Estimates for ideal, clean interfaces

| Formula | Method | Remark | Ideal work of separation (W<sub>sep</sub>) [J m⁻²] |
|---|---|---|---|
| P4/mmm TiAl(001) on P-3m1 SrMg2Sb2(0001) | estimated r2SCAN+rVV10 | this method failed a lab check: work of separation | 2 |
| Pnnm CaBr2(010) on F-43m AlSb(100) | estimated r2SCAN+rVV10 | - | 0.5 |